Fe0.86Cu0.14Cr2S4 has an ML-estimated high-frequency dielectric constant of 12.8.
CaGaSiO4F has an ML-estimated formation enthalpy per atom of -3.2 eV atom⁻¹.
Na2Ge0.8In2Sn0.2S6 (space group Cc) has an ML-estimated band gap of 2.98 eV.
cubic Fe<sub>2.9</sub>Cr<sub>0.1</sub>Al (Fm-3m) has an ML-estimated cell parameter a of 7.43 ångströms.
ScAgBr4O12 has an ML-estimated volume per atom of 17.8 Å³ per atom.
Gd0.83Sm0.17H3O3 (space group P63/m) has an ML-estimated highest zone-centre phonon frequency of 3544 cm⁻¹.
Nb1.26Co1.74 has an ML-estimated Young modulus of 205 GPa.
tetragonal CeIn<sub>2</sub>Ge<sub>4</sub>Ir<sub>4</sub> [I-42m] has an ML-estimated lattice constant c of 0.958 nm.